Learned estimates of DFT results for materials that may not exist

With ML-DFT-r2SCAN, we obtain for N2PdPt [I4/mmm] a DOS at E<sub>F</sub> of 0.29 per eV per atom.
Calculations on Sc<sub>3</sub>Ni<sub>5</sub> [Cmmm, #65] with ML-DFT-r2SCAN yield a DOS at E<sub>F</sub> of 0.56 per eV per atom.
Calculations on Y<sub>6</sub>CuAg<sub>5</sub> [Cmmm, #65] with ML-DFT-r2SCAN yield a DOS at E<sub>F</sub> of 0.57 per eV per atom.
Calculations on AgFeVTe<sub>4</sub> [P4<sub>1</sub>22, #91] with ML-DFT-r2SCAN yield a DOS at E<sub>F</sub> of 0.43 per eV per atom.
Calculations on TmZnSn [P6<sub>3</sub>/mmc, #194] with ML-DFT-r2SCAN yield a DOS at E<sub>F</sub> of 0.15 per eV per atom.
With ML-DFT-r2SCAN, we obtain for Nb<sub>6</sub>PtPb [F4<sub>1</sub>32, #210] a DOS at E<sub>F</sub> of 1.3 per eV per atom.
With ML-DFT-r2SCAN, we obtain for Zr<sub>5</sub>Cr<sub>5</sub>Cu<sub>5</sub>As<sub>8</sub>S<sub>12</sub> [Cmc2<sub>1</sub>, #36] a DOS at E<sub>F</sub> of 0.20 per eV per atom.
With ML-r²SCAN+rVV10, we obtain for BaMgNi<sub>10</sub>As<sub>8</sub> [P4<sub>1</sub>, #76] a DOS at E<sub>F</sub> of 0.62 per eV per atom.
With ML-DFT-r2SCAN, we obtain for VPdIrPt [Pmmm, #47] a DOS at E<sub>F</sub> of 0.9 per eV per atom.
With ML-DFT-r2SCAN, we obtain for Zr2YMo [P21/m] a DOS at E<sub>F</sub> of 0.9 per eV per atom.
Calculations on Pt2RhGe [P4/mmm] with ML-DFT-r2SCAN yield a DOS at E<sub>F</sub> of 0.58 per eV per atom.
Calculations on Mg<sub>10</sub>Zn<sub>3</sub>Fe<sub>2</sub>Ag<sub>20</sub>Pt<sub>15</sub> [P4mm, #99] with ML-DFT-r2SCAN yield a DOS at E<sub>F</sub> of 0.30 per eV per atom.
With ML-DFT-r2SCAN, we obtain for Fe<sub>2</sub>GeSe<sub>3</sub> [P31m, #157] a DOS at E<sub>F</sub> of 0.28 per eV per atom.
Calculations on LaYFe<sub>4</sub>Ni<sub>4</sub>As [Amm2, #38] with ML-DFT-r2SCAN yield a DOS at E<sub>F</sub> of 0.59 per eV per atom.
Calculations on MnPd<sub>2</sub>Cu<sub>6</sub> [C2/m, #12] with ML-DFT-r2SCAN yield a DOS at E<sub>F</sub> of 0.29 per eV per atom.
Calculations on Zn<sub>5</sub>Ni [P4/mmm, #123] with ML-DFT-r2SCAN yield a DOS at E<sub>F</sub> of 0.29 per eV per atom.
With ML-DFT-r2SCAN, we obtain for Ti<sub>6</sub>AgBi [Fmmm, #69] a DOS at E<sub>F</sub> of 0.7 per eV per atom.
Calculations on Sr<sub>5</sub>As<sub>9</sub> [Fdd2, #43] with ML-r²SCAN+rVV10 yield a DOS at E<sub>F</sub> of 0.24 per eV per atom.
With ML-DFT-r2SCAN, we obtain for Sr<sub>20</sub>AlGe<sub>8</sub>Os<sub>3</sub> [P6<sub>3</sub>/m, #176] a DOS at E<sub>F</sub> of 0.37 per eV per atom.
Calculations on Co6MnPt5 [Cmmm] with ML-DFT-r2SCAN yield a DOS at E<sub>F</sub> of 0.64 per eV per atom.
With ML-DFT-r2SCAN, we obtain for Hf4Co2AsP [P1] a DOS at E<sub>F</sub> of 0.57 per eV per atom.
With ML-DFT-r2SCAN, we obtain for Mg<sub>8</sub>Au<sub>3</sub>Ge<sub>2</sub> [Cmmm, #65] a DOS at E<sub>F</sub> of 0.28 per eV per atom.
Calculations on Sr<sub>2</sub>Y<sub>6</sub>Ni<sub>2</sub>Ge<sub>2</sub>Te<sub>3</sub>Se<sub>3</sub> [Amm2, #38] with ML-DFT-r2SCAN yield a DOS at E<sub>F</sub> of 0.31 per eV per atom.
With ML-DFT-r2SCAN, we obtain for AgZn2Ga8 [P-1] a DOS at E<sub>F</sub> of 0.31 per eV per atom.